A fitted model's guesses for possibly hypothetical materials.

With ML-r2SCAN+rVV10, we obtain for ZrIr$_{3}$(111) on Cu(110), coincidence cell 2 (remark: this method failed a lab check) an ideal work of separation (W$_{sep}$) of 3.87 J/m². With ML-r2SCAN, we obtain for the Ru–C exchange defect in HfRu(CN)$_{6}$ (space group Fm$\bar{3}$m) (charge: 0) a ΔE for site exchange of a nearby atom pair of 4.45 eV. Calculations on NdAlBi$_{2}$ (space group I4$_{1}$22) with ML-r2SCAN (remark: without LO-TO splitting) yield a highest phonon wavenumber at q = 0 (without LO–TO splitting) of 271 cm⁻¹. With ML-r2SCAN, we obtain for YMo$_{4}$Fe$_{8}$ (space group I4/mmm) a shear modulus μ of 69 GPa. Calculations on SrAgAu2 (space group P63/m) with ML-r2SCAN yield a Drude plasma energy ħΩ_p of 4.47 eV. With ML-PBEsol, we obtain for YZrOs$_{4}$(10$\bar{1}$0) (space group P6$_{3}$mc) a work function Φ of 3.57 eV. Calculations on the neutral V$_{\mathrm{O}}$ defect in CuSiO$_{3}$ (space group C2/c) (in the oxygen-rich limit) with ML-r2SCAN yield a ΔE$_{f}$ of 4.13 eV. With ML-r2SCAN, we obtain for the a-SiO$_{2}$/a-HfO$_{2}$ heterostructure with a ternary oxide interlayer of 75 cation% Lu and 25 cation% Na (remark: a learned potential made the glass; this method failed a lab check; the HfO2 is largely crystalline) a ΔV$_{T}$ of -0.691 V.